Surrogate-model predictions

At the surrogate r2SCAN+rVV10 level, Ce(001) deposited on MoSi-terminated Mo₃Si(001) (remark: this method has passed no lab check, and failed one on pairs that react) shows a work of separation of 3.12 J m⁻².
According to surrogate r2SCAN+rVV10, P4/mbm Mo3B2(100) on Pm-3m TbHg(110) has a work of separation of 3.29 J m⁻².
At the surrogate r2SCAN+rVV10 level, a film of PaN(100) on Cu₃TaS₄(100) (remark: this method failed a lab check: work of separation) shows a work of separation of 1.72 J m⁻².
According to surrogate r2SCAN+rVV10, a film of HfIr₃(100) on Cr₃Si(100) has a work of separation of 5.45 J m⁻².
At the surrogate r2SCAN+rVV10 level, P-3m1 Sm2O2S(0001) on I-42d CuGaSe2(101) shows a work of separation of 0.58 J m⁻².
At the surrogate r2SCAN+rVV10 level, F-43m AlP(110) on Pn-3m Ag2O(110) shows a work of separation of 2.79 J m⁻².
At the surrogate r2SCAN+rVV10 level, a film of CuGaSe₂(110) on HgCdTe₂(100) [zincblende (110)] shows a work of separation of 0.27 J m⁻².
According to surrogate r2SCAN+rVV10, a film of ScAl₃(110) on ZrRh₃(100) has a work of separation of 4.74 J m⁻².
At the surrogate r2SCAN+rVV10 level, Fddd TiSi2(001) on Pm-3m ThRh3(100) shows a work of separation of 5.31 J m⁻².
According to surrogate r2SCAN+rVV10, a film of NbPd₃(112) on Si(111) (remark: this method failed a lab check: work of separation) has a work of separation of 3.38 J m⁻².
At the surrogate r2SCAN+rVV10 level, Pm-3m Ti3AlC(111) on Fd-3m Ti2C(111) shows a work of separation of 6.05 J m⁻².
At the surrogate r2SCAN+rVV10 level, Imma Ca3GeO(121) on Fm-3m Li2S(110) shows a work of separation of 0.75 J m⁻².
At the surrogate r2SCAN+rVV10 level, a film of Ca(111) on NdB₆(111) shows a work of separation of 1.5 J m⁻².
According to surrogate r2SCAN+rVV10, a film of YH₂(111) on Ca₄P₂O(001) (remark: this method failed a lab check: work of separation) has a work of separation of 0.68 J m⁻².
According to surrogate r2SCAN+rVV10, P6/mmm NbB2(11-20) on Pm-3m CoAl(110) has a work of separation of 3.84 J m⁻².
At the surrogate r2SCAN+rVV10 level, a film of Cu₂CdSiTe₄(001) on Ca₂PI(101̄4) shows a work of separation of 0.65 J m⁻².
According to surrogate r2SCAN+rVV10, a film of Ag₃Sn(100) on GdVO₄(100) (remark: this method failed a lab check: work of separation) has a work of separation of 0.61 J m⁻².
At the surrogate r2SCAN+rVV10 level, a film of Ta₂B(001) on Pt(110) shows a work of separation of 5.93 J m⁻².
At the surrogate r2SCAN+rVV10 level, R-3m Pt3Te4(0001) on P6/mmm MgB2(10-10) shows a work of separation of 1.35 J m⁻².
At the surrogate r2SCAN+rVV10 level, a film of PdHg(101) on Nb(100) shows a work of separation of 3.17 J m⁻².
At the surrogate r2SCAN+rVV10 level, a film of WSi₂(110) on Ti₂InN(0001) shows a work of separation of 4.91 J m⁻².
According to surrogate r2SCAN+rVV10, a film of TaMoN(001) on Pt₃Ge(211) has a work of separation of 2.35 J m⁻².
At the surrogate r2SCAN+rVV10 level, a film of NdPt₂(111) on Th(111) shows a work of separation of 3.07 J m⁻².
At the surrogate r2SCAN+rVV10 level, a film of Ba₃SiO₅(112) on Sc₂S₃(001) shows a work of separation of 0.7 J m⁻².
According to surrogate r2SCAN+rVV10, a film of ScAlN₂(100) [wurtzite (11-20)] on YNiSb(110) has a work of separation of 1.75 J m⁻².
At the surrogate r2SCAN+rVV10 level, P4/mbm RbAlF4(100) on Fdd2 Sr3As4(010) shows a work of separation of 0.48 J m⁻².
At the surrogate r2SCAN+rVV10 level, a film of TiRu(110) on TaB₂(101̄1) shows a work of separation of 4.48 J m⁻².
At the surrogate r2SCAN+rVV10 level, P63/mmc Ti2GaC(10-10) on Pnma BaH2(011) (remark: this method failed a lab check: work of separation) shows a work of separation of 0.99 J m⁻².
At the surrogate r2SCAN+rVV10 level, a film of Mg₂Si(110) on Mg₂SiO₄(100) shows a work of separation of 0.83 J m⁻².
According to surrogate r2SCAN+rVV10, Ir(111) deposited on TiO2-terminated SrTiO₃(001) (remark: this method failed a lab check: a work of adhesion's change between two substrates) has a work of separation of 1.5 J m⁻².
At the surrogate r2SCAN+rVV10 level, Pt(111) deposited on B-terminated NbB₂(0001) (remark: this method has passed no lab check, and failed one on pairs that react) shows a work of separation of 4.05 J m⁻².
According to surrogate r2SCAN+rVV10, a film of Ta₂B(101) on Mn₃Ga(001) has a work of separation of 3.92 J m⁻².